Output of a DFT surrogate for possibly hypothetical materials

Q: What does ML-DFT (r2SCAN) give for VRh3 (space group #194)?
A: The largest gap in the phonon spectrum is 0 1/cm.